Crystal & Space group & Theory & Refractive index at a wavelength of 589 nm \\
\hline
RbGd(NH2)4 & #15 & ML-r²SCAN shifted to the HSE06 gap & 1.7 \\
Y3O2F4 & Pmn21 & ML-r²SCAN+U shifted to the HSE06 gap & 2.2 \\
Sr2BiOsO6 & #14 & ML-r²SCAN shifted to the HSE06 gap & 2.8 \\
Si3P2N2 & #166 & ML-r²SCAN shifted to the HSE06 gap & 2.8 \\
KTl2BeBr6 & #2 & ML-r²SCAN+U+rVV10 shifted to the HSE06 gap & 2.1 \\
FrRbCuCl4 & P21/m & ML-r²SCAN+rVV10 shifted to the HSE06 gap & 1.8 \\
KLi3Os2Cl12 & #148 & ML-r²SCAN+rVV10 shifted to the HSE06 gap & 2.1 \\
K4VSe2S9 & #62 & ML-r²SCAN+rVV10 shifted to the HSE06 gap & 2.5 \\
Fr2TeBr4Cl2 & #139 & ML-r²SCAN+rVV10 shifted to the HSE06 gap & 2.3 \\
CaTiHg2Sb2BrN & #129 & ML-r²SCAN shifted to the HSE06 gap & 4.1 \\
FrK2Mg2F7 & #139 & ML-r²SCAN shifted to the HSE06 gap & 1.5 \\
C10H4O2Se2 & #31 & ML-r²SCAN+rVV10 shifted to the HSE06 gap & 2.1 \\
C16H16S2O4Se & #15 & ML-r²SCAN+rVV10 shifted to the HSE06 gap & 1.9 \\
Si3Ag3Ge2SbTe8 & #12 & ML-r²SCAN+rVV10 shifted to the HSE06 gap & 5.0 \\
Cs2ScO2F & #59 & ML-r²SCAN shifted to the HSE06 gap & 1.8 \\
FePF6 & #148 & ML-r²SCAN+U shifted to the HSE06 gap & 1.5 \\
LuScV2O8 & #164 & ML-r²SCAN shifted to the HSE06 gap + SOC & 2.1 \\
CaGeCl4 & C2/m & ML-r²SCAN+rVV10 shifted to the HSE06 gap & 2.0 \\
C11H7ClFN3O & #2 & ML-r²SCAN+rVV10 shifted to the HSE06 gap & 1.9 \\
C12H8ZnN6O5 & #2 & ML-r²SCAN+rVV10 shifted to the HSE06 gap & 1.9 \\
TlSnCl3 & #148 & ML-r²SCAN+rVV10 shifted to the HSE06 gap & 2.1 \\
BaNiO4 & #149 & ML-r²SCAN+rVV10 shifted to the HSE06 gap & 2.5 \\
Sr3TbAl2Ga3O12 & C2/c & ML-r²SCAN shifted to the HSE06 gap & 1.8 \\
Ca2PtO3 & #71 & ML-r²SCAN shifted to the HSE06 gap & 2.3 \\
C15H17F2PO2 & #4 & ML-r²SCAN+rVV10 shifted to the HSE06 gap & 1.7 \\
CaFeScO4 & #62 & ML-r²SCAN+U shifted to the HSE06 gap & 2.1 \\
Na2GeMn2O6 & #12 & ML-r²SCAN+U shifted to the HSE06 gap & 2.0 \\
GdCrSO6 & P-31c & ML-r²SCAN+U shifted to the HSE06 gap & 1.9 \\
Ca4Cu3F14 & P-62m & ML-r²SCAN shifted to the HSE06 gap & 1.5 \\
LaGdSe3 & #5 & ML-r²SCAN+rVV10 shifted to the HSE06 gap & 3.1 \\
VSb3(PSe4)4 & Pm & ML-r²SCAN+U shifted to the HSE06 gap & 3.5 \\
SrTiV2O8 & #129 & ML-r²SCAN shifted to the HSE06 gap & 2.2 \\